A fitted model's guesses for known or invented materials (not first-principles results):

Au(Se) alloy at 450 K by ML-r²SCAN → free energy of segregation to grain boundaries -0.50 eV